Estimates, from a fitted model

# ML-estimated direct gap [eV]; ML-estimated bulk modulus [gigapascals]; ML-estimated Debye temperature [kelvin]
SrGeN₂ = 4.0 115 402
Se₀.₆₉O₀.₃₁ = 2.4 15.4 169
Pb₄Bi₄Ho₂S₁₃ = 1.3 48.6 202
IrSi₃Sb₃ = 1.1 100 332
Dy2SiO5 = 6.4 112 427
Mn₂S₇ = 2.0 45.7 323
Tm₂CaO₄ = 5.6 124 410
Al₀.₀₆In₀.₉₄P = 1.7 70 308
Ag₂GeO₃ = 1.7 79 231
La0.48Bi1.52S3 = 1.4 49.0 218
ZnTmB₅O₁₀ = 7.4 184 697
La₈Nd₃N₇Se₆ = 1.9 74 263
CuErBaSe₃ = 2.2 51 222
Bi₂Ag₆Y₂O₉ = 2.5 77 239
AgInGeSe₄ (I4̄, #82) = 1.8 33.5 187
Cu₃Sb₀.₁₉₆N₀.₇₈₄O₀.₀₅ = 1.3 119 297
SbSCl = 2.4 24.3 186
Li1.1Fe0.9OHSe = 2.1 42.3 298
SmSiO3 = 6.0 135 462
CaSmSe₂BrO₆ = 5.2 49.1 283
LaKO₃ = 4.5 64 312
PrY2Er3S9 = 2.1 79 288
Zn₀.₆₉Cd₀.₃₁O = 2.4 129 352
BiGa₂I₉ = 2.2 11.5 110
O₇PdSb₂Zn = 2.3 168 437
Ba₀.₁₃Eu₀.₈₇O = 1.1 100 331
Cs₂AgBiBr₀.₆₈I₅.₃₂ = 2.0 19.0 119
Sr3N2 = 1.5 61 292
Ge₀.₅Sn₀.₅S (Pnma, #62) = 1.4 39.4 240
Pb₀.₈₆Cu₀.₁₄O = 1.7 35.2 177
Sb₁.₈As₀.₁₂P₀.₁₂Te₂.₉₆ = 0.34 34.2 164